# ML estimates for known or invented materials (not simulated directly)

[ML-r2SCAN meta-GGA] Ti3PdS6 (P-31c): predicted energy band gap = 0.00 eV
[ML-r²SCAN+rVV10 on a learned potential's paths] Ti3Zn2O8 (C2/m), V_Zn migration, ion charge: 2, path: the easiest: migration energy barrier = 0.67 eV
[ML-r2SCAN meta-GGA] TlCa4BAs4F2 (R3): effective hole mass = 0.72 m_e
[an ML model of a dielectric-dependent hybrid + spin-orbit coupling] LaLuO3/LaAlxSc1−xO3 (x = 0.5) interface, (001) orientation, at the in-plane lattice constant of PbZr0.25Hf0.75O3 (remark: this method failed a lab check): valence band offset E_v(LaLuO3) − E_v(LaAl0.5Sc0.5O3) = 0.26 eV
[ML-r2SCAN meta-GGA] Sr–Ta–O glass (19.6 at.% Sr, 17.4 at.% Ta and 63 at.% O) (remark: a learned potential made the glass): energy of formation per atom = -3.12 eV atom⁻¹
[ML-r²SCAN+rVV10] Y6InGaAg2Se7S6 (I-4): effective hole mass = 1.40 m_e
[ML-r²SCAN with HSE06 band edges] Hf3Y4O12 (P-1), vanadium at the hafnium position, under the most favorable growth conditions for the defect (remark: further charges may be stable): formation energy ΔE_f with the Fermi level at the center of the bandgap = 1.09 eV
[ML-r²SCAN+rVV10] Y(0001) on C(0001) (graphite structure) (remark: this method failed a lab check): W_sep = 1.57 J m⁻²
[ML-r²SCAN+rVV10 with HSE06 band edges] monolayer SnO on VN(100) (remark: this method failed a lab check): Schottky barrier to the conduction band = 1.45 eV
[ML-r²SCAN with HSE06 band edges] SiGe(110)–ScP interface (remark: this method failed a lab check): Schottky barrier to the conduction band = 0.64 eV
[ML-r²SCAN+rVV10 with HSE06 band edges] Al2TeS2 (Cc), Te on S's site, in the growth that favours it most (remark: further charges may be stable): formation energy ΔE_f with the Fermi level at the center of the bandgap = 0.10 eV
[ML-r²SCAN+rVV10 with HSE06 band edges] rhombohedral FeBO3(0001) on top of tetragonal Si3Ge(112) [diamond structure (110)]: valence band offset E_v(FeBO3) − E_v(Si3Ge) = -2.51 eV
[ML-r²SCAN with HSE06 band edges] Si(001)–ErAu2 interface, with segregated In (remark: this method failed a lab check; 4f levels left out): Schottky barrier to the conduction band = 0.31 eV
[ML-r²SCAN on a learned potential's paths] Ba2Au4Sn3Sb (P-4m2), Sn migration by the interstitial mechanism, path: the easiest: migration energy barrier = 0.24 eV
[ML-r2SCAN meta-GGA] SrMn9Al4 (I4/mcm): room-temperature resistivity = 117 μΩ cm
[ML-r2SCAN meta-GGA] RaNa2GeS4 (I-42m): formation energy per atom = -1.37 eV atom⁻¹